Estimates only: a machine-learned model predicted what each named method would give, and no value below is a calculation or measurement. Some random noise has been added.

Note that the surrogate HSE06 neutral binding energy (referenced to the two isolated neutral defects, positive if pairing is favoured) for a single Au atom replacing Ge and an extra Li atom between lattice sites on neighbouring sites in Ge (Fd-3m) is 1.0 eV.
The entry for Ag(111) bonded to Ni2B(112) (CuAl2 structure) with F at 4.2 atoms per nm² in between (remark: not checked against measurements) records the surrogate r2SCAN film-substrate work of separation (including relaxation, with the impurity remaining on the surface where it is more stable) as 1.1 J/m².
The surrogate HSE06 neutral-pair binding energy for a complex of an interstitial Pd atom and one Zr atom in an interstitial position at nearest-neighbour separation in 4H-SiC is about 3.4 eV.
For a single Sb atom replacing Si adjacent to the F-on-O substitution in SiO2, the binding energy (cost of moving the two defects far apart, all species neutral) at the surrogate HSE06 level of theory is 2.7 eV.
The surrogate r2SCAN data give the energy of segregation (dopant at the optimal interface site minus dopant in the semiconductor) for the La3In (relaxed from COD 1538828)/Si(001) heterointerface hosting Bi at a site normally held by Si (remark: an idealized interface) as -2.3 eV.
We report the surrogate r2SCAN relaxed work of separation for matlockite-type LaOBr(001) coated with Ni(111), with P at 12.8 atoms per nm² at the boundary (remark: not checked against measurements) as about 0.07 J/m2.
When the nearest-neighbour configuration of one Zn atom in an interstitial position and Nb on the Ge sublattice in SiGe (F-43m) is treated with surrogate HSE06, the neutral-pair binding energy (positive when the pair is more stable than its separate neutral parts) is 1.40 eV.
The pairwise binding energy obtained with surrogate HSE06 for the nearest-neighbour configuration of the Cu_i defect and the Nb_i defect in AlAs (F-43m) (remark: all defects neutral) is 0.59 eV.
If surrogate r2SCAN is used for an interstitial F atom at the junction of AuZn (relaxed from COD 1510322) and Si(110) (remark: an idealized interface), the resulting bulk-to-interface segregation energy is -1.4 eV.
Note on C occupying one Si site where ZrGe meets SiGe(110) (remark: an idealized interface): segregation energy (energy change on moving the dopant from inside the semiconductor to its most stable interface site) with surrogate r2SCAN is -1.0 eV.
According to surrogate HSE06, the defect binding energy (pair and separate parts all uncharged, positive means bound) for an extra Na atom between lattice sites paired with a single Au interstitial at nearest-neighbour distance in rutile GeO2 equals 2.2 eV.
The interfacial segregation energy that surrogate r2SCAN assigns to Bi at a site normally held by Si at the Si(110) face beneath a layer of MoN (rock salt) (remark: an idealized interface) is -1.0 eV.
As for a complex of an extra Zr atom between lattice sites and an interstitial O atom at nearest-neighbour separation in Ge (Fd-3m), the complex binding energy (sum of the two neutral formation energies minus that of the neutral pair) with surrogate HSE06 comes out at about 0.9 eV.
For reference, the surrogate r2SCAN relaxed film-substrate work of separation for Fe(110) on fluorite-type SrF2(111) with 5.8 atoms/nm² of Cl between them (remark: not checked against measurements) is 0.04 J/m2.
